amorphous Sc31Sb7As8W54 was studied in ML-r2SCAN with HSE06's shift (remark: a learned potential made the glass; this method failed a lab check), where its predicted Tauc band gap equals 2.67 eV.